Surrogate-model predictions

Within ML-HSE06 hybrid DFT, the Na_Hf–V_O complex in HfO2 (hafnium dioxide) (Pca21, No. 29) is found to have a pairing energy ((Na_Hf-V_O)[2−] from Na_Hf[3−] + V_O[+], energy cost of separating the pair) of 1.42 eV.

The N_O–Re_Ga complex in InGaZnO4 (indium gallium zinc oxide) (P2/m, No. 10) (alloy with ordered site occupancy) was studied in ML-HSE06 hybrid DFT, where its pairing energy ((N_O-Re_Ga)[+] from N_O[−] + Re_Ga[2+], energy cost of separating the pair) equals 1.35 eV.

Within ML-HSE06 hybrid DFT, Zn on Y's site next to interstitial O in cubic Y2O3 (Ia-3) is found to have a pairing energy ((Zn_Y-O_i)[3−] from Zn_Y[−] + O_i[2−], energy cost of separating the pair) of -0.34 eV.

Within ML-estimated HSE06 hybrid DFT, the Li_Zr–V_Zr complex in monoclinic zirconium oxide (P21/c, No. 14) is found to have a pairing energy (Fermi energy at the conduction band edge, energy cost of separating the pair) of -1.4 eV.

Within ML-predicted r2SCAN meta-GGA, migration of the vanadium interstitial in α-quartz silicon(IV) oxide (singly positive) is found to have a migration barrier of 0.67 eV.

Within surrogate HSE06 hybrid DFT, V_C-mediated Re_C diffusion in 4H-carborundum (singly negative) is found to have a migration barrier of 4.28 eV.

K on La's site next to interstitial vanadium (V, which isn't a vacancy) in rhombohedral LaAlO3 (R-3c) was studied in ML-estimated HSE06 hybrid DFT, where its pairing energy ((K_La-vanadium_i)[−] from K_La[2−] + vanadium_i[+], energy cost of separating the pair) equals 0.73 eV.

The Mo_Si–Co_i complex in HfSiO4 (hafnium(IV) silicate) (I41/amd, No. 141) was studied in ML-predicted HSE06 hybrid DFT, where its pairing energy ((Mo_Si-Co_i)[−] from Mo_Si[−] + Co_i[0], energy cost of separating the pair) equals 1.4 eV.

Within ML-HSE06 hybrid DFT, the Zn_W–Ni_i complex in 2H-tungsten(IV) sulfide (remark: shallow levels aren't counted) is found to have a (0/−) acceptor level above the valence band of 0.38 eV.

V_As-mediated Cl_As diffusion in GaAs (gallium monoarsenide) (triply positive) was studied in surrogate r2SCAN meta-GGA, where its migration barrier equals 2.32 eV.

The Be_Si–S_Si complex in zinc blende Si0.5Ge0.5 (alloy with ordered site occupancy) was studied in ML-predicted HSE06 hybrid DFT, where its pairing energy ((Be_Si-S_Si)[0] from Be_Si[2−] + S_Si[2+], energy cost of separating the pair) equals 1.15 eV.

Within ML-estimated HSE06 hybrid DFT, the Hf_Ti–C_i complex in anatase (titanium(IV) oxide) is found to have a pairing energy ((Hf_Ti-C_i)[0] from Hf_Ti[0] + C_i[0], energy cost of separating the pair) of 0.12 eV.

The Fe_Si–V_Si complex in beta-trisilicon tetranitride was studied in ML-estimated HSE06 hybrid DFT, where its pairing energy ((Fe_Si-V_Si)[5−] from Fe_Si[−] + V_Si[4−], energy cost of separating the pair) equals -1.27 eV.

Within surrogate HSE06 hybrid DFT, B on C's site next to a vacancy of C in C (Fd-3m) (remark: shallow levels aren't counted) is found to have a (0/−) acceptor level above the valence band of 1.56 eV.

A vacancy of Ga next to a vacancy of Ga in wurtzite GaN (P63mc) was studied in ML-estimated HSE06 hybrid DFT (remark: shallow levels aren't counted), where its (+/0) donor level below the conduction band equals 2.7 eV.

Br on O's site next to N on O's site in hexagonal La2O3 (P-3m1) was studied in ML-estimated HSE06 hybrid DFT, where its pairing energy ((Br_O-N_O)[3+] from Br_O[+] + N_O[2+], energy cost of separating the pair) equals 0.27 eV.

Br on Ge's site next to C on Ge's site in diamond-cubic Ge (Fd-3m) was studied in ML-estimated HSE06 hybrid DFT, where its pairing energy ((Br_Ge-C_Ge)[+] from Br_Ge[+] + C_Ge[0], energy cost of separating the pair) equals 0.75 eV.

Within ML-predicted HSE06 hybrid DFT, Ga on Hf's site next to Ti on Zr's site in HfZrO4 (Pc) (an ordered alloy) is found to have a pairing energy (Fermi energy at mid-gap, energy cost of separating the pair) of 0.2 eV.

The B_N–Zr_B complex in BN (boron nitride) (F-43m, No. 216) was studied in estimated HSE06 hybrid DFT, where its pairing energy ((B_N-Zr_B)[0] from B_N[−] + Zr_B[+], energy cost of separating the pair) equals 1.7 eV.

Within surrogate HSE06 hybrid DFT, the Be_Cd–I_Te complex in CdTe (cadmium(II) telluride) is found to have a pairing energy ((Be_Cd-I_Te)[+] from Be_Cd[0] + I_Te[+], energy cost of separating the pair) of 0.01 eV.

Within ML-predicted HSE06 hybrid DFT, the Be_Al–Fe_Al complex in sapphire (aluminium oxide) is found to have a pairing energy ((Be_Al-Fe_Al)[3+] from Be_Al[+] + Fe_Al[2+], energy cost of separating the pair) of -0.28 eV.

The P_Ga–C_i complex in monoclinic gallia was studied in ML-predicted HSE06 hybrid DFT, where its pairing energy (neutral pair from neutral constituents, energy cost of separating the pair) equals 1.7 eV.

Within ML-predicted HSE06 hybrid DFT, Hf on Al's site next to interstitial Cr in wurtzite AlN (P63mc) is found to have a pairing energy ((Hf_Al-Cr_i)[−] from Hf_Al[0] + Cr_i[−], energy cost of separating the pair) of 1.59 eV.

Within ML-estimated HSE06 hybrid DFT, the Ca_Sn–La_Sn complex in tetragonal rutile tin(IV) oxide is found to have a pairing energy (neutral pair from neutral constituents, energy cost of separating the pair) of 1.4 eV.